Estimates, from a fitted model

For each compound: ML-estimated bulk modulus [GPa]; ML-estimated formation enthalpy [eV/atom]; ML-estimated hardness [HV]
TeBr (Pm3̄m, cubic) 17 -0.25 57
HgBeS₂ 79 -0.67 260
Rb₀.₀₆Ag₀.₉₄Br 34 -0.59 17
Ta3FeS6 (P6322) 90 -1.14 668
scandium arsenate 170 -2.58 900
Hf₀.₉₂Zr₀.₀₈C₀.₉₇ 240 -1.09 2900
Pt₃SrS₄ 100 -0.87 360
Ho₂S₂O₇ 90 -2.67 440
Ru₂Ga₂O₇ 220 -1.60 1600
BiSnO₂Cl 59 -1.42 200
MoTi₅Sb₂ 130 -0.49 644
gadolinium monoxide 150 -3.13 743
CuLaAs₂ 90 -0.93 330
Cs₂BaC₂O₆ 31 -2.20 200
Co(CN)2 46 0.31 380
B₂Mn₃Se₃O₁₂ 61 -1.73 430
Si₂SbAu₂ 90 -0.03 420
Mo₃Sb₅.₈Te₁.₂ 110 -0.16 450
Mn2.43Fe0.47Sr0.006Ca0.114Al1.98Si3O12 (Ia-3d) 180 -2.93 1400
Fe₄CaO₇ 160 -1.99 723
MnPIr 190 -0.56 794
ZnS₀.₄₈Se₀.₅₂ 71 -0.96 170
Gd₃Si₂ 65 -0.80 460
Y₂Ba₃S₆ 53 -2.41 250
Rb2CrGeO5 48 -2.12 450
NiB₂H₈ 19 -0.02 220
Si₂As₂PbO₁₀ 80 -2.10 612
Nb0.17W0.83B2 320 -0.38 2400
Cs₂Te₀.₆Se₀.₄Br₆ (Fm3̄m, cubic) 14 -1.14 74
Ti₀.₃₂V₀.₆₈ 140 -0.04 410
Nb₀.₂₃Mo₀.₇₇B₂ 280 -0.47 2200
CaS₂F₁₀ (C2/c, monoclinic) 12 -2.29 110